compound & symmetry & functional & static relative permittivity \\
\hline
triclinic Ti3Sc4O12 & P1 & ML-r2SCANh & 32.8 \\
ZnAl2S4 & P-42m & ML-r2SCAN and r2SCAN+rVV10 & 7.6 \\
monoclinic AlGdTb2O6 & P21/c & ML-HSE06 & 21.3 \\
tetragonal NaGa3Te9Mo3 & I4/mmm & ML-r2SCAN & 16.0 \\
orthorhombic NbFeO3F & Pbca & ML-r2SCAN+U+rVV10 and HSE06 & 18.2 \\
orthorhombic Sc2BaTe2Se2 & Cccm & ML-r2SCAN and r2SCAN+rVV10 & 18.0 \\
CaZn4Cd3Ni4F24 & Imm2 & ML-r2SCAN and HSE06 & 7.6 \\
EuOF & R-3m & ML-r2SCAN and HSE06 & 11.4 \\